Surrogate-model predictions

formula; space group; system; theory; remark; result
4H-SiC; -; complex of copper at the carbon position and magnesium at the silicon position (CuC–MgSi); ML-HSE; shallow levels aren't counted; (2-/3-) triple acceptor level below the conduction band 0.5 eV
monoclinic ZrO2; P21/c, No. 14; complex of tungsten at the zirconium position and an interstitial fluorine atom (W_Zr–F_i); ML-predicted HSE; shallow levels aren't counted; (-/2-) double acceptor level below the conduction band 0.28 eV
β-Ga2O3; -; complex of indium at the gallium position and an interstitial vanadium atom; surrogate HSE; -; binding energy for In_Ga[0] + vanadium_i[+] -> (In_Ga–vanadium_i)[+] (energy released on pairing) 0.09 eV
baddeleyite-type HfO2; -; complex of aluminum at the hafnium position and phosphorus at the oxygen position (AlHf–PO); surrogate HSE; shallow levels aren't counted; (4+/2+) transition level above the valence band 2.28 eV
low quartz (SiO2); -; complex of aluminum at the silicon position and an interstitial beryllium atom (Al_Si–Be_i); ML-HSE; -; binding energy for neutral pair from neutral constituents (energy released on pairing) 4.41 eV
corundum (Al2O3); -; complex of chlorine at the oxygen position and tin at the aluminum position (ClO–SnAl); estimated HSE; shallow levels aren't counted; (0/2-) transition level above the valence band 7.75 eV